# Predictions of a model fitted to DFT for possibly hypothetical materials (not calculations)

With ML-HSE, we obtain for Al2KF7 [C222_1, orthorhombic] a predicted band gap of 9.7 eV. With ML-HSE, we obtain for Zn2BaMg2Se5 [Cmc2_1, orthorhombic] a predicted band gap of 2.7 eV. Calculations on Er2Ag2Te3Se5S2 [P-31m] with ML-GW (G0W0 from r²SCAN) (remark: 4f levels left out) yield a predicted band gap of 0.9 eV. With ML-HSE, we obtain for Sr3LaWN5 [Pna21] a predicted band gap of 2.8 eV. With ML-HSE, we obtain for Sb4Te3S3 [R3m, rhombohedral] a predicted band gap of 0.5 eV. Calculations on VZnO3 [Pnma, orthorhombic] with ML-HSE yield a predicted band gap of 2.1 eV. Calculations on He2Mn3Si2P6 [P6_222, hexagonal] with ML-DD-RSH-CAM yield a predicted band gap of 0.9 eV. With ML-HSE, we obtain for Mn15TaTe17PS3 [R3m, rhombohedral] a predicted band gap of 0.0 eV. With ML-HSE, we obtain for Ni2Cr4SrBaO16 [P-3m1, trigonal] a predicted band gap of 3.6 eV. Calculations on ZrMgBaTe4 [I-4, tetragonal] with ML-G0W0 with spin-orbit coupling yield a predicted band gap of 2.3 eV. With ML-HSE, we obtain for TeAsP [Pna2_1, orthorhombic] a predicted band gap of 0.8 eV. With ML-HSE, we obtain for HfAsO4F [C2/m, monoclinic] a predicted band gap of 6.7 eV. With ML-HSE, we obtain for NiTm2P2 [P6_3/mmc, hexagonal] (remark: 4f levels left out) a predicted band gap of 0.0 eV. With ML-HSE, we obtain for Mn3In5O7S6 [Pmmn, orthorhombic] a predicted band gap of 0.4 eV. Calculations on Ca3TaMn3O3(GaO3)4 [P-1] with ML-HSE yield a predicted band gap of 2.4 eV. Calculations on GaZn5O8 [F-43m, cubic] with ML-HSE yield a predicted band gap of 0.0 eV. With ML-HSE, we obtain for MoNa2Cl6 [R-3, rhombohedral] a predicted band gap of 1.3 eV. With ML-HSE, we obtain for Ga2CoY8 [C2/m, monoclinic] a predicted band gap of 0.0 eV. With ML-HSE, we obtain for HfCs3F7 [Cm, monoclinic] a predicted band gap of 7.8 eV. With ML-DD-RSH-CAM with spin-orbit coupling, we obtain for MgBaTe2 [R-3m, rhombohedral] a predicted band gap of 2.1 eV. With ML-HSE, we obtain for MgCa2Sr2BaCl12 [P1, triclinic] a predicted band gap of 6.6 eV. Calculations on Cs2NdYSe4 [P2/m] with ML-HSE (remark: 4f levels left out) yield a predicted band gap of 2.6 eV. Calculations on Na2Ca3Br8 [C2/m] with ML-HSE yield a predicted band gap of 5.9 eV. Calculations on Mg4CaS5 [C2/m, monoclinic] with ML-HSE yield a predicted band gap of 3.9 eV.